* BiW2Se3OBr2Cl (P-1), Ti on Se's site: an ML model of the study of a defect (r2SCAN+rVV10, against HSE06's band edges) (remark: further charges may be stable) defect formation energy E_f (E_F at midgap, most favorable chemical potentials) 4.20 eV
* fcc Al, dilute Sn solute: ML-r²SCAN heat of solution ΔH_sol from the pure element 1.14 eV
* amorphous Hf35Zr34Al31 oxide: ML-r2SCAN+rVV10 (remark: a learned potential made the glass) E 147 GPa
* Sc3In/Si(110) contact, with interfacial Be: ML-r2SCAN with HSE06 band edges (remark: this method failed a lab check) E_c − E_F at the interface 0.34 eV
* La4TeB4 (Cm): ML-r2SCAN+rVV10 bulk modulus B_0 56 GPa
* Ba(110) in contact with MgO(110): ML-r2SCAN+rVV10 (remark: this method failed a lab check) separation work 1.46 J m-2
* CuNi4O5 (Pnnm), oxygen vacancy (V_O), Δμ at the growth limit of lowest defect ΔH_f: ML-r2SCAN with HSE06 band edges (remark: further charges may be stable) defect formation energy with E_F halfway between the VBM and CBM 2.00 eV
* Ca12Cd3InN4 (R-3): ML-r²SCAN formation energy from the elements -0.70 eV atom⁻¹
* SrScCuRh (Fmmm): ML-r²SCAN bulk modulus B_0 54 GPa
* amorphous Ge33Mg8Te49S10: an ML model of a learned potential volumetric mass density 4.90 g/cm3
* CaBiCuO3 (P21/m), (10-1) surface, from the bulk band edges: ML-HSE valence band maximum below the vacuum level 4.54 eV
* TlSr3O2(100) surface (Cmcm): ML-r²SCAN electron work function 2.54 eV
* Cd11Zn4TaTe16 (Cm): ML-r2SCAN+rVV10 predicted band gap 0.16 eV
* YIr/diamond(111) contact: ML-r²SCAN interfacial energy γ 2.74 J m-2
* Ti2Si(001) surface (Pnma): ML-r²SCAN electron work function 4.04 eV
* B0.26C0.74 glass (ρ = 2.718 g/cm³): ML-r2SCAN+rVV10 (remark: a learned potential made the glass) E 453 GPa
* SrMnHf2S6 (C2/m), neutral S vacancy, S-rich: ML-r²SCAN energy of formation 4.28 eV
* Si0.23Sb0.13Te0.32Se0.32 glass: an ML model of a learned potential volumetric mass density 4.20 g/cm3
* MgCr8Cu7O32 (P3): ML-HSE predicted band gap 2.70 eV
* Ge0.14Te0.68Se0.18 glass: ML-r2SCAN with HSE06's shift (remark: a learned potential made the glass; this method failed a lab check) predicted Tauc gap 0.70 eV
* AlBa2TbCu2O7 (Aem2): ML-r2SCAN+U formation energy from the elements -2.64 eV atom⁻¹
* Mg2Ge3O8(120) surface (P-1): ML-r2SCAN+rVV10 valence band maximum below the vacuum level 7.31 eV
* Sc3Ge2Se3(101) surface (I4/mmm): ML-r²SCAN surface formation energy 0.68 J m-2